ML-r²SCAN gives La2Rh3P3 in Cmc21, #36 an interband ε2 (1.5 eV) of 20.1.
ML-r²SCAN gives AcSc2P3 in Immm, #71 an interband ε2 (1.5 eV) of 11.2.
ML-r²SCAN predicts that LaYZn2CrIn in P-3m1, #164 has an interband ε2 (1.5 eV) of 24.9.
ML-r²SCAN predicts that Sc3Mg2Ir in Cmmm, #65 has an interband ε2 (1.5 eV) of 25.0.
ML-r²SCAN predicts that YCoSi3 in I4mm has an interband ε2 (1.5 eV) of 29.8.
ML-r²SCAN gives Zr2TaRh3 in P4/mmm, #123 an interband ε2 (1.5 eV) of 23.4.
ML-r²SCAN gives Ba2InGa7 in P-4m2, #115 an interband ε2 (1.5 eV) of 25.0.
ML-r²SCAN predicts that Nb3Os3PdRh in Fm-3m has an interband ε2 (1.5 eV) of 39.5.
ML-r²SCAN predicts that V6SnN in Pm-3, #200 has an interband ε2 (1.5 eV) of 38.8.
ML-r²SCAN predicts that Nb4InC2S in P-6m2, #187 has an interband ε2 (1.5 eV) of 23.4.
ML-r²SCAN predicts that La16Zr3Sc9CoRh3 in P4/mmm, #123 has an interband ε2 (1.5 eV) of 28.3.
ML-r²SCAN predicts that BaNiIrSiP in P4/nmm, #129 has an interband ε2 (1.5 eV) of 15.7.